Approximate values from a learned model for known or invented materials (not first-principles results)

When amorphous Sb88Al12 oxide is calculated with an ML model of a learned potential, the ρ is 4.3 g/cm^3.

When a-YAsSbTeS (atomic ratio Y:As:Sb:Te:S = 10:33:22:4:31) is calculated with an ML model of a learned potential, the ρ is 4.6 g/cm^3.